Neural-network predictions for real and hypothetical materials:

We ran ML-r2SCAN+U and HSE06 on Ba4V4Fe7Sb2O27 (R3m) and found that its highest infrared intensity among the vibrational modes is 5713 km/mol.